Rough figures, taken from calculations and perturbed at random.

Within approximate HSE06, the complex binding energy (energy released on pairing) for n-type limit, EF = Ec for Nb on Mo's site next to P on S's site in 2H-MoS2 (P63/mmc) comes to about -0.56 eV.
With approximate PBE0, the complex binding energy (energy released on pairing) for (Si_Zr-F_i)^•• from Si_Zr^• + F_i^• for a Si-for-Zr substitution neighboring F in an interstitial position (Si_Zr–F_i) in baddeleyite (ZrO2) (remark: Si_Zr–F_i can rearrange into a lower defect; the host may rearrange around Si_Zr–F_i(+2); F_i(+1) can rearrange into a lower defect; F_i can rearrange into a lower defect) is about 0.08 eV.
Evaluating the complex binding energy (energy released on pairing) for (P_Ge-Si_Ge)′ from P_Ge′ + Si_Ge^× for a P-for-Ge substitution neighboring a Si-for-Ge substitution (P_Ge–Si_Ge) in hexagonal GeO2 (remark: P_Ge–Si_Ge(-1) has rearranged away from the named sites; the host may rearrange around P_Ge–Si_Ge(-1); the host may rearrange around P_Ge(-1)) with approximate r2SCAN gives 0.34 eV.
Note that the approximate r2SCAN complex binding energy (energy released on pairing) for (Cl_Se-V_Se)^••• from Cl_Se^• + V_Se^•• for a Cl-for-Se substitution neighboring a Se monovacancy (Cl_Se–V_Se) in ZnSe is -0.5 eV.
According to approximate r2SCAN, the complex binding energy (energy released on pairing) for (B_Si-Ti_Hf)′′′ from B_Si′ + Ti_Hf′′ for a B-for-Si substitution neighboring a Ti-for-Hf substitution (B_Si–Ti_Hf) in zircon-type HfSiO4 equals -0.8 eV.
Property: complex binding energy (energy released on pairing) for p-type limit, EF = Ev; system: a Ga-for-Al substitution neighboring a Ga-for-Al substitution (Ga_Al–Ga_Al) in AlN; approximate HSE06 value: about -0.01 eV.
